Estimates from a network trained on simulations (not first-principles results)

Within ML-r2SCAN+rVV10, rhombohedral NaInS2 (10-14) with a hexagonal V2AlC (0001) overlayer (remark: this method failed a lab check) is found to have an ideal work of separation (W_sep) of 2.7 J/m2.

tetragonal Ba3In2O6 (001) with a hexagonal Pt2B (0001) overlayer was studied in ML-r2SCAN+rVV10 (remark: this method failed a lab check), where its ideal work of separation (W_sep) equals 1.2 J/m2.

Fd-3m YRh2(111) on Cm AlGa3N4(010) [wurtzite (11-20)] was studied in ML-r2SCAN+rVV10 (remark: this method failed a lab check), where its ideal work of separation (W_sep) equals 2.6 J/m2.

Within ML-r2SCAN+rVV10, tetragonal Cu2CdSnTe4 (103) with a cubic BaSnO3 (100) overlayer (remark: this method failed a lab check) is found to have an ideal work of separation (W_sep) of 0.8 J/m2.

cubic LaSn3 (100) with a cubic HoTe (100) overlayer was studied in ML-r2SCAN+rVV10 (remark: this method failed a lab check), where its ideal work of separation (W_sep) equals 1.2 J/m2.

Within ML-r2SCAN+rVV10, monoclinic Y2Si2O7 (110) with a cubic PbS (100) overlayer (remark: this method failed a lab check) is found to have an ideal work of separation (W_sep) of 0.6 J/m2.

Within ML-r2SCAN+rVV10, orthorhombic SrH2 (100) with a rhombohedral Ba2BiSbO6 (10-11) overlayer (remark: this method failed a lab check) is found to have an ideal work of separation (W_sep) of 0.9 J/m2.

Within ML-r2SCAN+rVV10, cubic GaN (110) with a cubic BaS (100) overlayer (remark: this method failed a lab check) is found to have an ideal work of separation (W_sep) of 0.8 J/m2.

Within ML-r2SCAN+rVV10, orthorhombic ScAlN2 (100) [wurtzite (11-20)] with a monoclinic Lu2WO6 (100) overlayer (remark: this method failed a lab check) is found to have an ideal work of separation (W_sep) of 1.9 J/m2.

cubic Fe3Al (100) with a hexagonal Mg (0001) overlayer was studied in ML-r2SCAN+rVV10 (remark: this method failed a lab check), where its ideal work of separation (W_sep) equals 2.3 J/m2.

Within ML-r2SCAN+rVV10, hexagonal InN (11-20) with an orthorhombic PbCl2 (001) overlayer (remark: this method failed a lab check) is found to have an ideal work of separation (W_sep) of 0.9 J/m2.

Within ML-r2SCAN+rVV10, Ccce AuSn4(010) on I-42m Cu2ZnGeS4(001) (remark: this method failed a lab check) is found to have an ideal work of separation (W_sep) of 0.7 J/m2.

Within ML-r2SCAN+rVV10, trigonal Ba3MgNb2O9 (01-11) with a cubic ZnSe (100) overlayer, fit 3 (remark: this method failed a lab check) is found to have an ideal work of separation (W_sep) of 1.1 J/m2.

Within ML-r2SCAN+rVV10, rhombohedral CaPtF6 (01-12) with a trigonal Nd2O2S (01-11) overlayer (remark: this method failed a lab check) is found to have an ideal work of separation (W_sep) of 0.7 J/m2.

Within ML-r2SCAN+rVV10, hexagonal NbSe2 (0001) with a hexagonal Nd (0001) overlayer, fit 2 (remark: this method failed a lab check) is found to have an ideal work of separation (W_sep) of 2.7 J/m2.

cubic Cr (100) with a hexagonal Ti2GaN (0001) overlayer was studied in ML-r2SCAN+rVV10 (remark: this method failed a lab check), where its ideal work of separation (W_sep) equals 3.7 J/m2.

cubic InP (110) with a monoclinic SrBiO3 (10-1) overlayer was studied in ML-r2SCAN+rVV10 (remark: this method failed a lab check), where its ideal work of separation (W_sep) equals 1.9 J/m2.

Within ML-r2SCAN+rVV10, cubic SrTiO3 (100) with a cubic LaRh2 (110) overlayer (remark: this method failed a lab check) is found to have an ideal work of separation (W_sep) of 2.3 J/m2.

hexagonal CdS (10-10) with a tetragonal TiAl (001) overlayer was studied in ML-r2SCAN+rVV10 (remark: this method failed a lab check), where its ideal work of separation (W_sep) equals 2.6 J/m2.

Within ML-r2SCAN+rVV10, cubic Mg2Sn (111) with a cubic LiZnN (110) overlayer (remark: this method failed a lab check) is found to have an ideal work of separation (W_sep) of 1.2 J/m2.

Within ML-r2SCAN+rVV10, InSe (0001) (P-6m2) with a cubic Li2O (111) overlayer (remark: this method failed a lab check) is found to have an ideal work of separation (W_sep) of 0.3 J/m2.

Within ML-r2SCAN+rVV10, tetragonal Zr3GeO8 (001) with a cubic Ta (111) overlayer (remark: this method failed a lab check) is found to have an ideal work of separation (W_sep) of 2.9 J/m2.

hexagonal WSe2 (0001) with a trigonal Ag2BaS2 (0001) overlayer, fit 2 was studied in ML-r2SCAN+rVV10 (remark: this method failed a lab check), where its ideal work of separation (W_sep) equals 0.5 J/m2.

tetragonal AcOCl (001) with a cubic VN (100) overlayer, fit 2 was studied in ML-r2SCAN+rVV10 (remark: this method failed a lab check), where its ideal work of separation (W_sep) equals 0.4 J/m2.